Crystal, Space group, Functional, k-linear conduction-band spin-splitting coefficient [eV Å]
Bi2IInSe4, "C2/m, no. 12", ML-r²SCAN + spin-orbit coupling, 0.0000